Machine-learning estimates (not calculations):

Task: estimate the ML-r2SCAN+rVV10 result for the (001) surface of Co7ZnGa16S32 (C2/m).
Answer: specific surface energy 0.24 J/m2

Q: What does ML-HSE06 give for Co_Mg in monoclinic MgMoO4 (magnesium molybdate) (P2/c) (remark: further charges may be stable)?
A: The (+/0) charge transition level above the VBM is 1.59 eV.

Task: estimate the ML-r2SCAN+rVV10 result for Fd-3m Ge(110) on R-3m RbSmSe2(10-14) (remark: this method failed a lab check).
Answer: interface separation energy 0.56 J/m2

Q: What does an ML model of the study of a defect (r2SCAN+rVV10, against HSE06's band edges) give for interstitial H in Th2O2TeS (P4/nmm) (remark: further charges may be stable)?
A: The ΔHf of the defect at EF = E_VBM + Eg/2 in its most favorable growth limit is 1.58 eV.

Q: What does ML-r2SCAN+rVV10 give for tetragonal Sc5TlGa2 (I4/mcm)?
A: The modulus of elasticity in shear is 48.0 GPa.

Task: estimate the ML-r2SCAN with HSE06 band edges result for Ni_Zn in cubic ZnAl2S4 (zinc aluminum sulfide) (Fd-3m) (remark: further charges may be stable).
Answer: (0/-) charge transition level above the VBM 2.32 eV

Task: estimate the ML-r2SCAN+rVV10 with HSE06 band edges result for the orthorhombic SrZnO2(001)/orthorhombic BiTaO4(010) interface.
Answer: Ev(SrZnO2) - Ev(BiTaO4) 0.29 eV

Q: What does ML-r2SCAN with hybrid band edges give for a Dy0.7La0.3O1.5/ML WSe2 gate stack (remark: a learned potential made the glass; this method failed a lab check; 4f levels left out)?
A: The conduction-edge offset (barrier for electrons) is 2.79 eV.

Task: estimate the ML-r2SCAN result for the (100) facet of tetragonal Mn2TiSi (I4/mmm).
Answer: work function φ 4.28 eV

Q: What does an ML model of the study of adsorption in HSE06+D4 (starting from r2SCAN's structures) give for the (0001) facet of trigonal Ta2Os3In (P-3m1)?
A: The HSE06+D4 adsorption energy of hydrogen is -0.77 eV.

Task: estimate the ML-r2SCAN result for trigonal Zr12TaV3ZnCo3 (P-3m1).
Answer: modulus of elasticity in shear 40.8 GPa

Q: What does ML-r2SCAN give for Ni2ZnAl2 (P-3m1)?
A: The predicted Eg is 0.00 eV.